Machine-learning estimates, not calculations

Task: estimate the ML-predicted r2SCAN+rVV10 result for P6/mmm magnesium diboride (10$\bar{1}$0) grown on Fm$\bar{3}$m sodium chloride (100) (remark: this method failed a lab check: work of separation).
Answer: work of separation 0.56 J/m²

Task: estimate the ML-predicted r2SCAN+rVV10 result for Pm$\bar{3}$m LuMg(110) grown on Fd$\bar{3}$m NdPt$_{2}$(110).
Answer: work of separation 3.45 J/m²

Q: What does ML-predicted r2SCAN+rVV10 give for Cmce cobalt digermanide (110) grown on I$\bar{4}$2d copper gallium diselenide (110) (remark: this method failed a lab check: work of separation)?
A: The work of separation is 1.09 J/m².

Task: estimate the ML-predicted r2SCAN+rVV10 result for F$\bar{4}$3m zinc sulfide (110) grown on Fm$\bar{3}$m rubidium bromide (100).
Answer: work of separation 0.25 J/m²

Task: estimate the ML-predicted r2SCAN+rVV10 result for Fm$\bar{3}$m hafnium dodecaboride (111) grown on Cmce gallium(001).
Answer: work of separation 2.41 J/m²

Q: What does ML-predicted r2SCAN+rVV10 give for I4/mmm indium(101) grown on I$\bar{4}$2d copper gallium diselenide (101) (remark: this method failed a lab check: work of separation)?
A: The work of separation is 0.73 J/m².

Q: What does ML-predicted r2SCAN+rVV10 give for Pm$\bar{3}$m Ni$_{3}$Ge(111) grown on R$\bar{3}$m antimony(01$\bar{1}$5)?
A: The work of separation is 1.81 J/m².

Task: estimate the ML-predicted r2SCAN+rVV10 result for P63/mmc Ta2GaC(0001) on Pnma SnSe(100) (remark: this method failed a lab check: work of separation).
Answer: work of separation 2.3 J/m²